Estimates for ideal, clean interfaces

Task: estimate the surrogate r2SCAN+rVV10 result for a Re (0001) coating on MoSi2 (110) (remark: this method has passed no lab check, and failed one on pairs that react).
Answer: work of interfacial separation per unit area 4.7 J/m²

Q: What does surrogate r2SCAN+rVV10 give for C2/c Pd5B2(201) on P63/mmc V2GaC(0001)?
A: The interface separation energy is 4.6 J/m².

Q: What does surrogate r2SCAN+rVV10 give for Ga2Te5 (121) covered by AlB2 (10-12) (remark: this method failed a lab check: work of separation)?
A: The interface separation energy is 1.1 J/m².

Task: estimate the surrogate r2SCAN+rVV10 result for SrHfO3 (001) covered by cubic SrZrO3 (110).
Answer: interface separation energy 3.2 J/m²

Q: What does surrogate r2SCAN+rVV10 give for A15 W (100) covered by Ni (100)?
A: The interface separation energy is 5.7 J/m².

Task: estimate the surrogate r2SCAN+rVV10 result for HfW2 (100) covered by Pt2Si3 (10-10).
Answer: interface separation energy 4.6 J/m²

Q: What does surrogate r2SCAN+rVV10 give for MgPSe3 (0001) covered by Hf (0001) (remark: this method failed a lab check: work of separation)?
A: The interface separation energy is 3.4 J/m².

Q: What does surrogate r2SCAN+rVV10 give for hexagonal YSi2 (10-10) covered by Dy (10-10)?
A: The interface separation energy is 2.6 J/m².

Task: estimate the surrogate r2SCAN+rVV10 result for TaNi2 (001) covered by LuS (100).
Answer: interface separation energy 2.4 J/m²

Task: estimate the surrogate r2SCAN+rVV10 result for LaNi2 (111) covered by Hf5Si3 (0001).
Answer: interface separation energy 3.4 J/m²

Task: estimate the surrogate r2SCAN+rVV10 result for TbHg (100) covered by Y3Ge4 (001).
Answer: interface separation energy 2.3 J/m²

Q: What does surrogate r2SCAN+rVV10 give for K3P (10-10) covered by LaSn3 (111) (remark: this method failed a lab check: work of separation)?
A: The interface separation energy is 0.6 J/m².

Task: estimate the surrogate r2SCAN+rVV10 result for BiOCl (001) covered by Ti4O5 (101) (remark: this method failed a lab check: work of separation).
Answer: interface separation energy 1.6 J/m²

Q: What does surrogate r2SCAN+rVV10 give for Pnnm PtGe2(110) on I-42m Cu2CdGeSe4(001) (remark: this method failed a lab check: work of separation)?
A: The interface separation energy is 0.6 J/m².

Q: What does surrogate r2SCAN+rVV10 give for Ce(001) on MgAl2O4(001) (spinel structure) (remark: this method failed a lab check: a work of adhesion's change between two substrates)?
A: The work of interfacial separation per unit area is 1 J/m².

Q: What does surrogate r2SCAN+rVV10 give for Co2B (211) covered by Cu2SnTe3 (010)?
A: The interface separation energy is 1.8 J/m².